| Crystal | Method | Remark | Work per unit area to separate the interface into two free surfaces [J m-2] |
|---|---|---|---|
| cubic LaSn3(110) deposited on hexagonal LaSeF(10-12) | ML-r²SCAN+rVV10 | this method failed a lab check | 0.92 |